# Predictions of a model fitted to DFT for real and hypothetical materials

OsTi on amorphous HfO2 with 7 O/nm² between them by ML-r²SCAN (remark: a learned potential made the glass) → unrelaxed interfacial separation energy per unit area 3.71 J/m2
GaSi3 on top of a-SiO2 by ML-r²SCAN (remark: a learned potential made the glass) → unrelaxed interfacial separation energy per unit area 0.71 J/m2
CaCd on top of a-SiO2 by ML-r²SCAN (remark: a learned potential made the glass) → unrelaxed interfacial separation energy per unit area 2.22 J/m2
Si3Sr on top of a-ZrO2 by ML-r²SCAN (remark: a learned potential made the glass) → unrelaxed interfacial separation energy per unit area 1.76 J/m2
Bi3Ru on top of a-ZrO2, with 7 O/nm² at the interface by ML-r²SCAN (remark: a learned potential made the glass) → unrelaxed interfacial separation energy per unit area 2.08 J/m2
MnW on top of a-Al2O3 by ML-r²SCAN (remark: a learned potential made the glass) → unrelaxed interfacial separation energy per unit area 2.53 J/m2
crystalline ZnZr on top of a-HfO2 by ML-r²SCAN (remark: a learned potential made the glass) → unrelaxed interfacial separation energy per unit area 3.26 J/m2
PtSb on amorphous HfO2 by ML-r²SCAN (remark: a learned potential made the glass) → unrelaxed interfacial separation energy per unit area 0.22 J/m2
Au3Cu on top of a-Al2O3 by ML-r²SCAN (remark: a learned potential made the glass) → unrelaxed interfacial separation energy per unit area 0.66 J/m2
Mo3Ba on top of a-SiO2 by ML-r²SCAN (remark: a learned potential made the glass) → unrelaxed interfacial separation energy per unit area 2.09 J/m2
Cr3Au on top of a-ZrO2 by ML-r²SCAN (remark: a learned potential made the glass) → unrelaxed interfacial separation energy per unit area 2.00 J/m2
largely disordered RuY on top of a-HfO2, with 2 O/nm² at the interface by ML-r²SCAN (remark: a learned potential made the glass) → unrelaxed interfacial separation energy per unit area 4.03 J/m2
crystalline W3Al on amorphous ZrO2 with 4.5 O/nm² between them by ML-r²SCAN (remark: a learned potential made the glass) → unrelaxed interfacial separation energy per unit area 3.43 J/m2
crystalline Ti3Nb on top of a-SiO2 by ML-r²SCAN (remark: a learned potential made the glass) → unrelaxed interfacial separation energy per unit area 3.49 J/m2
Ta3La on amorphous Al2O3 with 4.5 O/nm² between them by ML-r²SCAN (remark: a learned potential made the glass) → unrelaxed interfacial separation energy per unit area 2.43 J/m2
crystalline Tc3TiN4 on amorphous Al2O3 by ML-r²SCAN (remark: a learned potential made the glass) → unrelaxed interfacial separation energy per unit area 1.53 J/m2